{"compound": "TlIrIO6", "space_group": "P312, trigonal", "method": "ML-r²SCAN+U", "G [GPa]": 23.8}
{"compound": "BaMn2Sb2", "space_group": "I4/mmm, tetragonal", "system": "Sb_Mn–Mn_Sb double antisite, charge: 0", "method": "ML-r2SCAN", "formation energy of a pair of neighbouring anti-site defects [eV]": 4.15}
{"compound": "In0.3125Al0.6875As0.1875Sb0.8125/GaAsSb (75% Sb) interface (substrate: Al0.5625Ga0.4375Sb(001))", "method": "ML-HSE06 with spin–orbit coupling", "remark": "this method failed a lab check", "conduction band offset (second layer relative to the first layer) [eV]": -0.74}
{"compound": "Ba12RhV7O32", "space_group": "P1, triclinic", "method": "ML-r2SCAN", "G [GPa]": 28.3}
{"compound": "(11-24) Mn2Si9B4 surface", "space_group": "P6_3/mmc, hexagonal", "method": "ML-r2SCAN", "specific surface energy [J/m²]": 1.70}
{"compound": "LaSn3(110) grown on Ba2PCl(10-14)", "method": "ML-r²SCAN+rVV10", "remark": "this method failed a lab check", "W_sep [J/m²]": 0.88}
{"compound": "TiB/4H-SiC(0001) metal-semiconductor junction", "method": "ML-r²SCAN with HSE06 band edges", "remark": "this method failed a lab check", "n-type barrier height [eV]": 1.00}
{"compound": "(1 0 0) Lu2HfSnSe6 surface", "space_group": "C2/m, monoclinic", "method": "ML-r²SCAN+rVV10", "VBM depth below vacuum [eV]": 5.14}